# Learned estimates of DFT results for real and hypothetical materials

When rhombohedral Ni₃MoO₆ in R3̄ is calculated with ML-r2SCAN+U, the mean electron mass is 3.2 m_e. We ran ML-r2SCAN+rVV10 on hexagonal CsRbTh₄As₆ in P6₃/mmc and found that its mean electron mass is 0.52 m_e. When rhombohedral CaSnBi₂O₆ in R3 is calculated with ML-DFT-r2SCAN, the mean electron mass is 1.13 m_e. When Sr3CePdRuO9 in Pna21 is calculated with ML-DFT-r2SCAN, the mean electron mass is 9.0 m_e. We ran ML-DFT-r2SCAN on La(CN2)F in Cmcm and found that its mean electron mass is 1.07 m_e. When triclinic NaSr₆O₆F in P1 is calculated with ML-DFT-r2SCAN, the mean electron mass is 0.46 m_e. We ran ML-DFT-r2SCAN on monoclinic Rb₉Tm₃Bi₄Pb₁₂Au₆ in P2₁ and found that its mean electron mass is 0.49 m_e. We ran ML-r2SCAN+rVV10 on tetragonal Te₅O₄F₂₂ in I4₁/a and found that its mean electron mass is 0.98 m_e. When monoclinic BaSiN₂ in P2₁/c is calculated with ML-r2SCAN, without spin-orbit coupling, over all directions, the mean electron mass is 0.80 m_e. We ran ML-DFT-r2SCAN on AgScF4 in Cmmm and found that its mean electron mass is 0.68 m_e. We ran ML-DFT-r2SCAN on tetragonal NaAg₂₃(PO₄)₈ in I4̄ and found that its mean electron mass is 0.54 m_e. We ran ML-DFT-r2SCAN on monoclinic UO₂(NO₃)₂ in P2₁/c and found that its mean electron mass is 35 m_e. We ran ML-DFT-r2SCAN on orthorhombic Li₂GeSiO₂N₂ in Pmn2₁ and found that its mean electron mass is 0.45 m_e. We ran ML-DFT-r2SCAN on monoclinic KZnPO₄ in P2₁/c and found that its mean electron mass is 0.52 m_e. When triclinic TlMo₂O₂I₇ in P1̄ is calculated with ML-r2SCAN+U+rVV10, the mean electron mass is 4.7 m_e. When trigonal Rb₂(OH)Cl in P3m1 is calculated with ML-r2SCAN+rVV10, the mean electron mass is 0.47 m_e. We ran ML-DFT-r2SCAN on rhombohedral NaTi₃RhO₆ in R3̄c and found that its mean electron mass is 3.0 m_e. When Sn6MoCl2O2F16 in Cc is calculated with ML-r2SCAN+rVV10, the mean electron mass is 13.6 m_e. We ran ML-r2SCAN+U on orthorhombic Ca₈Ta₂Fe₃O₁₇ in Pmmn and found that its mean electron mass is 2.60 m_e. When NaAg2(AlF4)F2 in P1 is calculated with ML-DFT-r2SCAN, the mean electron mass is 0.60 m_e. We ran ML-r2SCAN+rVV10 on FrTl2AgBr4 in Cmcm and found that its mean electron mass is 0.56 m_e. We ran ML-DFT-r2SCAN on rhombohedral Na₈Np₂MnRh₆S₁₉ in R3̄m and found that its mean electron mass is 1.86 m_e. When triclinic ReSiO₄N₃H₆ in P1̄ is calculated with ML-r2SCAN+rVV10, the mean electron mass is 7.5 m_e. We ran ML-DFT-r2SCAN on rhombohedral RbCoS₂ in R3̄m and found that its mean electron mass is 0.65 m_e. We ran ML-DFT-r2SCAN on tetragonal Cs₄TlF₅ in I4 and found that its mean electron mass is 1.03 m_e. When hexagonal Ce₃MnGaS₇ in P6₃ is calculated with ML-DFT-r2SCAN, the mean electron mass is 18.9 m_e. When orthorhombic Pr₂TiO₅ in Pnma is calculated with ML-DFT-r2SCAN, the mean electron mass is 2.72 m_e. When monoclinic CePtCl₆ in C2/m is calculated with ML-DFT-r2SCAN, the mean electron mass is 27.2 m_e. When C13H14FeO5 in P-1 is calculated with ML-r2SCAN+rVV10, the mean electron mass is 9.0 m_e. We ran ML-r2SCAN+rVV10 on monoclinic ZnSn₂SiO₅ in P2₁ and found that its mean electron mass is 0.76 m_e. We ran ML-r2SCAN+rVV10 on Tl2TiCl5F in I4mm and found that its mean electron mass is 2.68 m_e. When monoclinic Na₂LiCu₂AgP₂ in Pm is calculated with ML-DFT-r2SCAN, the mean electron mass is 0.29 m_e.